compound & space group & system & method & remark & result \\
\hline
rhombohedral KBi$_{2}$Te$_{4}$IrO$_{14}$ & R3, No. 146 & - & ML-r2SCAN & - & B$_{0}$ 45 GPa \\
In$_{0.5}$Al$_{0.5}$As$_{0.875}$P$_{0.125}$–Al$_{0.5625}$Ga$_{0.4375}$As$_{0.0625}$Sb$_{0.9375}$ heterointerface on a (001) InP substrate & - & - & ML-HSE06 + spin-orbit coupling & this method failed a lab check & E$_{c}$(Al$_{0.5625}$Ga$_{0.4375}$As$_{0.0625}$Sb$_{0.9375}$) - E$_{c}$(In$_{0.5}$Al$_{0.5}$As$_{0.875}$P$_{0.125}$) 0.4 eV \\
Y2SeTe2 & Immm & (011) surface & ML-r²SCAN+rVV10 & - & valence band maximum below the vacuum level 5.6 eV \\
film of Hf$_{3}$Al$_{3}$C$_{5}$(0001) on CaF$_{2}$(111) & - & - & ML-r²SCAN+rVV10 with HSE06 band edges & this method failed a lab check & Schottky barrier to the conduction band 1.9 eV \\
interface between Ti and GaSb(110) & - & - & ML-r2SCAN & - & energy per unit interface area -0.2 J m-2 \\
K0.5Na0.5NbO3/AgTa0.25Nb0.75O3 on KTa0.25Sb0.75O3(001) & - & - & an ML model of a dielectric-dependent hybrid + spin-orbit coupling & this method failed a lab check & E$_{v}$(K$_{0.5}$Na$_{0.5}$NbO$_{3}$) - E$_{v}$(AgTa$_{0.25}$Nb$_{0.75}$O$_{3}$) -0.6 eV \\
cubic iridium (Ir) & Fm$\bar{3}$m, No. 225 & dilute solid solution of magnesium & ML-r2SCAN & - & dissolution energy from the elemental solute -0.8 eV \\
amorphous Al$_{22.9}$Y$_{10.1}$Hf$_{5.8}$O$_{61.2}$ & - & - & ML-r²SCAN with HSE06's shift & a learned potential made the glass; this method failed a lab check & predicted Tauc gap 5.8 eV \\
triclinic AlSiS$_{3}$ (011) & P$\bar{1}$, No. 2 & - & ML-r2SCAN & - & valence band maximum below the vacuum level 6.5 eV \\
CaNb$_{2}$O$_{4}$(010) with a hexagonal GaN(0001)A overlayer & - & - & ML-r²SCAN+rVV10 with HSE06 band edges & - & E$_{v}$(GaN) - E$_{v}$(CaNb$_{2}$O$_{4}$) -2.5 eV \\
amorphous Hf$_{26.1}$Al$_{5.9}$La$_{2.8}$O$_{65.2}$ & - & - & ML-r²SCAN+rVV10 & a learned potential made the glass & Young's modulus (Y) 142 GPa \\
rhombohedral AgOs$_{3}$ (01$\bar{1}$5) & R$\bar{3}$m, No. 166 & - & ML-r2SCAN & - & surface energy per unit area 2.1 J m-2 \\
monoclinic Ba$_{2}$Mg$_{3}$F$_{10}$ & C2/m, No. 12 & - & ML-r2SCAN & - & formation enthalpy -3.9 eV atom⁻¹ \\
MoS$_{2}$ monolayer supported on NiSi$_{2}$(110) & - & - & ML-r²SCAN+rVV10 with HSE06 band edges & this method failed a lab check & Schottky barrier to the conduction band 0.7 eV \\
interface between ZrNi and AlN(000$\bar{1}$) & - & - & ML-r²SCAN with HSE06 band edges & this method failed a lab check & Schottky barrier to the conduction band 2.1 eV \\
tetragonal TiRuPdAl & P4mm, No. 99 & - & ML-r2SCAN & - & ħω_p 4.1 eV \\
A15 tantalum & - & dilute solid solution of zinc & ML-r2SCAN & - & dissolution energy from the elemental solute 0.1 eV \\
Si(111) with a CeO$_{2}$(110) overlayer, lattice match 2 & - & - & ML-r²SCAN+rVV10 with HSE06 band edges & - & E$_{v}$(CeO$_{2}$) - E$_{v}$(Si) -2.1 eV \\
hexagonal Pb$_{3}$O & P6$_{3}$22, No. 182 & - & ML-r2SCAN & - & predicted E$_{g}$ 0.0 eV \\
orthorhombic Rb$_{4}$Ge$_{2}$PdBr$_{10}$ & P2$_{1}$2$_{1}$2, No. 18 & - & ML-r²SCAN and r²SCAN+rVV10 & - & static relative permittivity 7 \\
scandium in aluminum at 900 K & - & - & ML-r2SCAN & - & ΔG$_{seg}$ at grain boundaries -0.4 eV \\
RhGeTe & P21/c & - & ML-r2SCAN & - & predicted E$_{g}$ 0.4 eV \\
monoclinic PtGe$_{2}$P$_{2}$ (100) & P2$_{1}$/c, No. 14 & - & ML-r2SCAN & - & electron work function 5.0 eV \\
tetragonal Cu$_{2}$AlBS$_{4}$ & I$\bar{4}$, No. 82 & substitutional Sb impurity at the B site & ML-HSE06 & further charges may be stable & E(−1/0) - E$_{VBM}$ 2.2 eV \\